Estimates for ideal, clean interfaces

Formula & Functional & Remark & Work of separation [J/m2] \\
\hline
ThP(100)/Mn₂Au(110) interface & surrogate r2SCAN+rVV10 & - & 1.9 \\
Ni(111)–Ti₂N(101) (anti-rutile structure) interface & surrogate r2SCAN+rVV10 & this method has passed no lab check, and failed one on pairs that react & 3.57 \\
C2/c Ta6S(100) on P-6m2 MoP(10-11) & surrogate r2SCAN+rVV10 & - & 3.68 \\
ScSe(100)/tetragonal YSi₂(103) interface & surrogate r2SCAN+rVV10 & - & 1.17 \\
Pm-3m ScRh3(100) on Fm-3m VH2(110) & surrogate r2SCAN+rVV10 & - & 3.92 \\
Mo(100)/NbAs₂(101̄) interface & surrogate r2SCAN+rVV10 & - & 3.43 \\
P63/mmc MoTe2(0001) on R-3m RbLuSe2(11-20) & surrogate r2SCAN+rVV10 & - & 0.31 \\
R-3m PtCoO2(01-12) on I-42d MgSiAs2(001) & surrogate r2SCAN+rVV10 & this method failed a lab check: work of separation & 2.24 \\
TaRu(101)/Cu₃Al(100) interface & surrogate r2SCAN+rVV10 & - & 3.99 \\
Fm-3m NbC(100) on P21/c LaVO4(010) & surrogate r2SCAN+rVV10 & this method failed a lab check: work of separation & 0.93 \\
P21/m TaSe3(001) on P213 PtAl(110) & surrogate r2SCAN+rVV10 & - & 1.37 \\
Fm-3m Ca(110) on P6/mmm YB2(10-11) & surrogate r2SCAN+rVV10 & - & 1.69 \\
P-3m1 HfS2(0001) on P3121 BiPO4(0001) & surrogate r2SCAN+rVV10 & - & 0.25 \\
Ag₃AsS₄(010)/Bi₂O₂Te(101) interface & surrogate r2SCAN+rVV10 & - & 0.44 \\
CaCl₂(010)/YOF(011̄2) interface & surrogate r2SCAN+rVV10 & - & 0.45 \\
CdAs₂O₆(101̄0)/Rb₂SnCl₆(100) interface & surrogate r2SCAN+rVV10 & - & 0.35 \\
CuAl₂(101)/Mg(101̄0) interface & surrogate r2SCAN+rVV10 & - & 1.76 \\
Mg₄Nb₂O₉(0001)/ZnGeO₃(0001) interface & surrogate r2SCAN+rVV10 & - & 2.33 \\
Ta₂GaC(0001)/Ba₂CaWO₆(101) interface & surrogate r2SCAN+rVV10 & this method failed a lab check: work of separation & 0.97 \\
BeS(110)/CsGeI₃(112̄0) interface & surrogate r2SCAN+rVV10 & - & 0.3 \\
Fm-3m LaBi(100) on Pn-3m SiC2N4(100) & surrogate r2SCAN+rVV10 & this method failed a lab check: work of separation & 0.86 \\
SrZrN₂(101̄4)/BaAu₂O₄(110) interface & surrogate r2SCAN+rVV10 & - & 1.97 \\
Rb₂TeCl₆(111)/hexagonal MoTe₂(0001) interface & surrogate r2SCAN+rVV10 & - & 0.24 \\
Ga(001)/ThO₂(110) interface & surrogate r2SCAN+rVV10 & this method failed a lab check: work of separation & 0.88 \\